Machine-learning estimates, not calculations

P4/nmm SrHCl(001) on Pm-3m KNiF3(100) by estimated r2SCAN+rVV10 → work of separation 0.59 J/m²
Fm-3m LaS(100) on P63mc PbI2(0001) by estimated r2SCAN+rVV10 (remark: this method failed a lab check: work of separation) → work of separation 0.51 J/m²
copper tantalum selenide (110) (P-43m) on palladium disulfide (001) (Pbca) by estimated r2SCAN+rVV10 → work of separation 0.45 J/m²
P-3m1 PtSe2(0001) on I4/mcm Co2B(101) by estimated r2SCAN+rVV10 → work of separation 1.79 J/m²
ditantalum silicide (112) (I4/mcm) on titanium (0001) (P6_3/mmc) by estimated r2SCAN+rVV10 → work of separation 4.8 J/m²
TbHg (111) (Pm-3m) on CoPt (100) (P4/mmm) by estimated r2SCAN+rVV10 → work of separation 4.03 J/m²
I41/amd YSi2(001) on P63/mmc Zr(10-11) by estimated r2SCAN+rVV10 → work of separation 3.65 J/m²
silicon nitride (10-10) (P6_3/m) on MgBe2N2 (0001) (P-3m1) by estimated r2SCAN+rVV10 → work of separation 2.66 J/m²